Surrogate-model predictions

| formula | symmetry | case | functional | result |
|---|---|---|---|---|
| alpha-Al2O3 | R-3c | C on O's site next to Sr on Al's site | ML-estimated HSE | pairing energy (C_{O}⁺³ + Sr_{Al}⁻¹ → (C_{O}–Sr_{Al})⁺², isolated defects minus complex) 2.87 eV |
| rhombohedral AlLaO3 | R-3c, No. 167 | fluorine interstitial adjacent to substitutional carbon on the lanthanum site | ML-estimated HSE | pairing energy (neutral defects, isolated defects minus complex) 4.19 eV |